Estimated by a model fitted to DFT

1. beta-Si3N4 (P63/m), B on Si's site next to Br on N's site: estimated HSE binding energy of the complex for B_Si′ + Br_N^× ⇌ (B_Si–Br_N)′ (energy cost of separating the pair) 1.11 eV
2. HfZrO4 (Pc), In on Hf's site next to Sr on Hf's site, an ordered alloy: surrogate HSE binding energy of the complex for In_Hf′ + Sr_Hf′′ ⇌ (In_Hf–Sr_Hf)′′′ (energy cost of separating the pair) -0.26 eV
3. A-lanthanum sesquioxide, Al-Li pair (Al_La–Li_i): ML-HSE binding energy of the complex for Al_La^× + Li_i^• ⇌ (Al_La–Li_i)^• (energy cost of separating the pair) 0.52 eV
4. wurtzite gallium mononitride (No. 186), Be-Li pair (Be_i–Li_i): surrogate HSE binding energy of the complex for Be_i^•• + Li_i^• + 2 e⁻ ⇌ (Be_i–Li_i)^• (energy cost of separating the pair) -0.13 eV
5. α-aluminum(III) oxide, Cr-Cu pair (Cr_i–Cu_i): ML-estimated HSE binding energy of the complex for Cr_i^••• + Cu_i^••• ⇌ (Cr_i–Cu_i)^•••••• (energy cost of separating the pair) -2.23 eV
6. 4H-carborundum, Pd-Sc pair (PdC–ScSi): ML-estimated HSE binding energy of the complex for Pd_C′ + Sc_Si′ ⇌ (Pd_C–Sc_Si)′′ (energy cost of separating the pair) 0.03 eV
7. h-boron nitride, Sc-Fe pair (Sc_B–Fe_i): ML-estimated HSE binding energy of the complex for Sc_B′ + Fe_i^× ⇌ (Sc_B–Fe_i)′ (energy cost of separating the pair) 1.45 eV
8. monoclinic ZrO2 (P21/c), Cd on Zr's site next to interstitial H: ML-HSE binding energy of the complex for Cd_Zr^× + H_i^• ⇌ (Cd_Zr–H_i)^• (energy cost of separating the pair) 0.48 eV
9. diamond cubic Si (Fd-3m), Ti on Si's site next to Zn on Si's site: ML-predicted HSE binding energy of the complex for Ti_Si^× + Zn_Si^× ⇌ (Ti_Si–Zn_Si)^× (energy cost of separating the pair) 0.75 eV
10. wurtzite AlN (P63mc), As on N's site next to As on N's site: ML-estimated HSE binding energy of the complex for As_N^• + As_N^•• ⇌ (As_N–As_N)^••• (energy cost of separating the pair) 0.98 eV
11. sinoite (disilicon dinitride oxide), Y-H pair (Y_Si–H_i): ML-predicted HSE binding energy of the complex for Y_Si′ + H_i^• ⇌ (Y_Si–H_i)^× (energy cost of separating the pair) 1.81 eV
12. anatase titanium(IV) oxide (No. 141), In-Nb pair (InTi–NbTi): ML-HSE binding energy of the complex for Fermi level at the host's own trapped hole's level (energy cost of separating the pair) -0.01 eV
13. β-gallium sesquioxide, W-C pair (W_Ga–C_i): ML-estimated HSE binding energy of the complex for W_Ga^• + C_i^• ⇌ (W_Ga–C_i)^•• (energy cost of separating the pair) -0.16 eV
14. monoclinic hafnium(IV) oxide (No. 14), Cr-Li pair (Cr_i–Li_i): ML-predicted HSE binding energy of the complex for EF at the CBM (energy cost of separating the pair) 0.28 eV
15. cubic red copper oxide (No. 224), La-vacancy pair (LaCu–VCu): ML-predicted HSE binding energy of the complex for La_Cu^•• + V_Cu′ ⇌ (La_Cu–V_Cu)^• (energy cost of separating the pair) 1.99 eV
16. rutile germanium(IV) oxide, La-vacancy pair (LaGe–VGe): ML-HSE binding energy of the complex for neutral pair from neutral constituents (energy cost of separating the pair) 2.62 eV